1. Zr$_2$Ni (101) [I4/mcm] on a Ba$_3$Nb$_2$O$_8$ (0001) [R-3m] substrate: ML-r2SCAN+rVV10 with HSE06 band edges (remark: this method failed a lab check) electron barrier 0.80 eV
2. Ba$_2$SbO$_5$ in Pnma, No. 62: ML-HSE estimated band gap 0.80 eV
3. SrMgMn2Se2S2 in Aea2: ML-r2SCANh energy of formation -1.53 eV/atom
4. melt-quenched amorphous In$_8$Ge$_7$As$_{35}$Se$_{50}$: ML-r2SCAN+rVV10 (remark: a learned potential made the glass) density 4.68 g/cm³
5. MgSSe (Se fraction 0.6875)/InAlAs (In fraction 0.25) interface grown on In$_{0.0625}$Ga$_{0.9375}$Sb(001): ML-HSE06 + SOC (remark: this method failed a lab check) hole barrier from the first layer into the second -1.66 eV
6. a-W$_{69}$Al$_{12}$Zr$_6$B$_{13}$: ML-r²SCAN (remark: a learned potential made the glass; the modulus is about 15% above a fully relaxed glass's) Young's modulus 216 GPa
7. amorphous Fe91Cu9 oxide: ML-r2SCAN+rVV10 (remark: a learned potential made the glass) density 5.26 g/cm³
8. amorphous Ge22As18S60: ML-r2SCAN+D3 (remark: a learned potential made the glass) formation energy -0.19 eV/atom
9. Rb2GeSbS4I in P21: ML-r2SCAN+U shear modulus 7.2 GPa
10. melt-quenched amorphous 41.8Bi$_2$O$_3$·52.5SnO$_2$·5.7ZnO: ML-r²SCAN (remark: a learned potential made the glass) static dielectric constant 21.6
11. RuAl/Si (110) interface, with P segregation: ML-r²SCAN interface energy -0.04 J/m²
12. HfSn/Si (111) interface, with B segregation: ML-r2SCAN with HSE06 band edges (remark: this method failed a lab check) electron barrier 0.41 eV
13. Sn$_8$I$_3$ClF$_{12}$ in R3, No. 146, 300 K: ML-r²SCAN isotopically pure lattice thermal conductivity 0.50 W/(m K)
14. melt-quenched amorphous Ga$_{0.46}$Mg$_{0.44}$La$_{0.1}$O$_{0.708}$N$_{0.381}$: an ML model of a learned potential density 4.10 g/cm³
15. RbSbO2 in C2/c, (20-1) surface, from the bulk band edges: ML-r²SCAN ionization energy 4.20 eV
16. Ba$_{0.5}$Pb$_{0.5}$Hf$_{0.5}$Sn$_{0.5}$O$_3$/LaScO$_3$ interface grown on NdScO$_3$(001): an ML model of a dielectric-dependent hybrid + SOC (remark: this method failed a lab check) hole barrier from the first layer into the second 0.23 eV
17. amorphous As17S57Se26: ML-r2SCAN with HSE06's shift (remark: a learned potential made the glass; this method failed a lab check) estimated Tauc gap 1.92 eV
18. YNbRh$_2$Bi$_2$ in Pmn2$_1$, No. 31: ML-r²SCAN (remark: without LO-TO splitting) top optical phonon 223 cm-1
19. tetragonal NdNi2Sb2 in No. 139: ML-r²SCAN (remark: 4f levels left out) estimated band gap 0.00 eV
20. amorphous W69Y17Si14 oxide: ML-r2SCAN+rVV10 (remark: a learned potential made the glass) Young's modulus 41.5 GPa
21. ordered ZnSe$_{0.2}$S$_{0.8}$ in I-4, No. 82: ML-r2SCANh (remark: without LO-TO splitting) top optical phonon 320 cm-1
22. Pb (111)/ML HfS$_2$: ML-r2SCAN+rVV10 with HSE06 band edges (remark: this method failed a lab check) electron barrier 0.25 eV
23. Fr$_4$Cs$_4$RbPb$_6$Au$_5$ in P2$_1$/c, No. 14: ML-r²SCAN (remark: without LO-TO splitting) top optical phonon 164 cm-1
24. Na$_3$AlCdHg$_3$Te$_7$ in Pmm2, No. 25: ML-HSE electronic permittivity 7.15